A fitted model's guesses:

hexagonal ZrMg2 in P63/mmc, no. 194 by ML-r²SCAN => unscreened plasma frequency 2.4 eV
MnFePt2 in P4/mmm by ML-r²SCAN => unscreened plasma frequency 4.1 eV
monoclinic Ba3Mg7Sn4 in C2/m, no. 12 by ML-r²SCAN => unscreened plasma frequency 1.9 eV
CrMnFeSn in F-43m by ML-r²SCAN => unscreened plasma frequency 3.8 eV
orthorhombic YLuMgScCu6Sn2 in Pmm2, no. 25 by ML-r²SCAN => unscreened plasma frequency 4.0 eV
cubic LiRuAl2 in Fm-3m, no. 225 by ML-r²SCAN => unscreened plasma frequency 6.8 eV
monoclinic Yb4Ru11CuB8 in C2/m, no. 12 by ML-r²SCAN => unscreened plasma frequency 2.4 eV
tetragonal Sr2PdZn4Si3 in P-4m2, no. 115 by ML-r²SCAN => unscreened plasma frequency 4.1 eV
Mo5Pd4Pt in P4/mmm by ML-r²SCAN => unscreened plasma frequency 5.8 eV
tetragonal ZrCoPd2 in P4/mmm, no. 123 by ML-r²SCAN => unscreened plasma frequency 3.2 eV
trigonal V28Cr7InGaNi9 in P-3m1, no. 164 by ML-r²SCAN => unscreened plasma frequency 1.8 eV
cubic LaCuPdIn in F-43m, no. 216 by ML-r²SCAN => unscreened plasma frequency 4.7 eV
monoclinic Sc4W2In3C3 in C2/c, no. 15 by ML-r²SCAN => unscreened plasma frequency 2.8 eV
trigonal CrNi2Ir in P3121, no. 152 by ML-r²SCAN => unscreened plasma frequency 2.8 eV
orthorhombic SrCo in Pnma, no. 62 by ML-r²SCAN => unscreened plasma frequency 1.6 eV
monoclinic Sc3Ga2SiIr3 in Pm, no. 6 by ML-r²SCAN => unscreened plasma frequency 3.7 eV
orthorhombic Si3Hg16Bi3Sb9Pb in Pmc21, no. 26 by ML-r²SCAN => unscreened plasma frequency 1.6 eV
hexagonal Ba4In3Si5 in P-6m2, no. 187 by ML-r²SCAN => unscreened plasma frequency 2.9 eV
tetragonal Sc4Co in I4/m, no. 87 by ML-r²SCAN => unscreened plasma frequency 2.2 eV
tetragonal Ba2Mo5Pt3 in P-4m2, no. 115 by ML-r²SCAN => unscreened plasma frequency 3.1 eV
hexagonal Ca8La3Y3Mg4Zn4Ga15 in P-62m, no. 189 by ML-r²SCAN => unscreened plasma frequency 2.3 eV
ZrScZn11 in C2/m by ML-r²SCAN => unscreened plasma frequency 4.4 eV
Dy3MgSc2Al9 in I4mm by ML-r²SCAN, from the Fermi surface => average plasma frequency ωp 3.5 eV
cubic ScZr3N4 in Pm-3m, no. 221 by ML-r²SCAN, from the Fermi surface => average plasma frequency ωp 7.7 eV